Q: What does ML-r²SCAN give for tetragonal Fe6GaSn(100) surface (I4_1/amd)?
A: The work function Φ is 4.54 eV.

Task: estimate the ML-r2SCAN+rVV10 with HSE06 band edges result for monolayer BiOI on graphite (remark: this method failed a lab check).
Answer: ΦBn -0.15 eV